Hf5N6 [C2/m] by ML-r2SCAN => ε_2^inter(0.75 eV) 7
CaTa₄GeC₂ [P-6m2, #187] by ML-r2SCAN => ε_2^inter(0.75 eV) 40
Pt₁₂Bi₃NiCd₃Sc₂ [P4/mmm, #123] by ML-r2SCAN => ε_2^inter(0.75 eV) 60
Ni3ZnZr4 [R3] by ML-r2SCAN => ε_2^inter(0.75 eV) 59
LiNaSb [P6₃/mmc, #194] by ML-r2SCAN => ε_2^inter(0.75 eV) 3.5
Mg6In4P3Pd17 [Pmmn] by ML-r2SCAN => ε_2^inter(0.75 eV) 54
Rb4Sr6In11Ag18 [Cmce] by ML-r2SCAN => ε_2^inter(0.75 eV) 47
Al₃Hf₉La [C2/m, #12] by ML-r2SCAN => ε_2^inter(0.75 eV) 56